## Ce(111)/TiAl-terminated Ti<sub>3</sub>AlN(001) (antiperovskite structure) interface
ML-r²SCAN+rVV10 results
remark: this method failed a lab check
ideal work of separation (W<sub>sep</sub>): 2.52 J m⁻²